Task: estimate the ML-r2SCAN with HSE06 band edges result for Ce-site Y in CeO2 (Fm-3m) (defect formation energy minimized over growth conditions) (remark: further charges may be stable).
Answer: formation energy (E_F = E_g/2) 0.52 eV

Task: estimate the ML-r2SCAN meta-GGA result for a-HfO2 with a TiLu overlayer (remark: a learned potential made the glass; this method failed a lab check).
Answer: effective work function (EWF) 3.33 eV

Task: estimate the ML-r2SCAN+U result for β-CoB4O7.
Answer: estimated VBM–CBM gap 3.78 eV

Q: What does ML-r2SCAN+rVV10 give for a dilute Ni solute in P (Cmce)?
A: The dissolution energy from the elemental solute is 0.77 eV.

Task: estimate the ML-r2SCAN+U result for TaMoAlO6 (P-31c).
Answer: enthalpy of formation -2.83 eV per atom

Q: What does ML-r2SCAN meta-GGA give for a (111)-oriented MoP2O7 surface (Pa-3)?
A: The adsorption energy E_ads of O at the r2SCAN level is 0.51 eV.

Q: What does ML-r2SCAN meta-GGA give for the (20-21) surface of YGa2In (P63/mmc)?
A: The surface energy is 0.91 J m-2.

Q: What does ML-r2SCAN+rVV10 give for a neutral Cs vacancy in CsSiTe2 (P1) (Cs-rich)?
A: The formation energy is 3.61 eV.

Q: What does ML-r2SCAN meta-GGA give for LiBaScF6 (P-31c)?
A: The electronic contribution to the dielectric constant is 2.12.

Task: estimate the ML-r2SCAN meta-GGA result for Ca9Y2O12 (C2/m).
Answer: m_h* 2.34 m₀

Q: What does ML-r2SCAN+U give for Mn9O10 (P-1)?
A: The electron effective mass is 2.48 m₀.

Q: What does ML-HSE06 hybrid DFT give for CsTaTeO6 (Imma)?
A: The estimated VBM–CBM gap is 4.24 eV.

Task: estimate the ML model of a dielectric-dependent hybrid+SOC result for the KTaO3/BaTi0.5Zr0.5O3 interface, strained to LaAl0.75Lu0.25O3 (001) (remark: this method failed a lab check).
Answer: barrier height for holes going from KTaO3 to BaZr0.5Ti0.5O3 -0.22 eV

Task: estimate the ML-r2SCAN+rVV10 result for C3H5NO2SCd (P212121).
Answer: estimated VBM–CBM gap 3.97 eV

Task: estimate the ML-r2SCAN+rVV10 with HSE06 band edges result for a film of WP2(111) on SrZn2P2(0001) (remark: this method failed a lab check).
Answer: Schottky barrier Φ_n 0.81 eV

Q: What does ML-r2SCAN+rVV10 give for SnIn4Sb4S (I-4)?
A: The rigidity modulus is 19.5 GPa.